ML-r2SCAN predicts that tetragonal In12GaSi3 (space group P4/mmm) has a plasma frequency of 7.99 eV.